Zn2PtAuN [P4/mmm]
functional: ML-HSE06
predicted band gap: 0.0 eV

Nb4Tl8Se11S11 [C2/c]
functional: ML-HSE06
predicted band gap: 1.6 eV

SrPtZr4O10 [P4/ncc]
functional: ML-HSE06
predicted band gap: 3.6 eV

Mn2V3Ga3Cu2O14 [C2/m]
functional: ML-HSE06
predicted band gap: 2.0 eV

Na2CaI4 [Cmmm]
functional: ML-HSE06
predicted band gap: 4.8 eV

Al10Ge2O19 [Cmc2_1]
functional: ML-HSE06
predicted band gap: 4.9 eV

CaSb4Te7 [P-3m1]
functional: ML-HSE06
predicted band gap: 0.6 eV

CrO2F2 [R3c]
functional: ML-HSE06
predicted band gap: 4.3 eV

K8Bi2Te [Immm]
functional: ML-HSE06
predicted band gap: 0.8 eV

BeSi29N40 [Pm]
functional: ML-HSE06
predicted band gap: 4.8 eV

RbAg9Sb2Te2Se6 [P2_1]
functional: ML-DD-r²SCANH with spin-orbit coupling
predicted band gap: 1.2 eV

NaSrCaGeN3 [C2/c]
functional: ML-HSE06
predicted band gap: 2.9 eV